ML estimates for real and hypothetical materials.

K2AlOHF5 (space group P2) by ML-r²SCAN+rVV10 -> incompressibility 40.8 GPa
Hf0.8Sc0.2O1.9/Si interface by ML-r²SCAN with hybrid band edges (remark: a learned potential made the glass; this method failed a lab check) -> conduction-edge offset (Hf0.8Sc0.2O1.9 relative to Si) 1.54 eV
Li2CdCl5 (space group Cm) by ML-r²SCAN+U+rVV10 -> mh* 3.7 m0
La6Ge3S14 (space group P3), Ge–La antisite pair, charge: 0 by ML-r2SCAN meta-GGA -> defect formation energy E_form of a closely spaced antisite pair 1.65 eV
RbTbTe4 (space group P4/nbm), (001) face by ML-r2SCAN meta-GGA (remark: 4f levels left out) -> valence band maximum below the vacuum level 1.29 eV
Li2Nb4O11 (space group C2) by ML-r2SCAN meta-GGA -> r2SCAN electronic dielectric constant 5.22
Si–La–Y–O glass (18.2 at.% Si, 9.8 at.% La, 8.4 at.% Y and 63.6 at.% O) by an ML model of a learned potential -> ρ 4.23 g/cm³
NdAg2Ge2 (space group I4/mmm), Nd–Ge antisite pair, charge: 0 by ML-r2SCAN meta-GGA -> defect formation energy E_form of a closely spaced antisite pair 3.74 eV
KYSnBr6 (space group P-31c) by ML-r²SCAN+rVV10 (remark: without LO-TO splitting) -> highest phonon wavenumber at q = 0 (without LO–TO splitting) 202 cm⁻¹
La2I2BrN (space group C2/m) by ML-r2SCAN meta-GGA -> modulus of elasticity in shear 9.5 GPa
Ca2CuSi2 (space group C2/m) by ML-r2SCAN meta-GGA -> modulus of elasticity in shear 43.8 GPa
In0.625Ga0.375As/Hg0.3125Cd0.6875Se heterostructure, pseudomorphic on In0.3125Al0.6875As(001) by ML-HSE06 with spin–orbit coupling (remark: this method failed a lab check) -> CBO (Hg0.3125Cd0.6875Se − In0.625Ga0.375As) -0.33 eV
tetragonal Sr3SiO5(110) with a δ-NbN(100) overlayer by ML-r²SCAN+rVV10 with HSE06 band edges (remark: this method failed a lab check) -> n-type barrier height 2.40 eV
HfTa14Nb10InRu (space group C2/m) by ML-r2SCAN meta-GGA -> Drude plasma frequency 4.41 eV
La–Al–Mg–B–O glass (17.8 at.% La, 11.8 at.% Al, 11.4 at.% Mg, 1.3 at.% B and 57.7 at.% O) by ML-r²SCAN with HSE06's shift (remark: a learned potential made the glass; this method failed a lab check) -> estimated Eg (Tauc) 5.44 eV
Cs6CrCo2Cu6S12 (space group P21), (100) face by ML-r2SCAN meta-GGA -> valence band maximum below the vacuum level 3.16 eV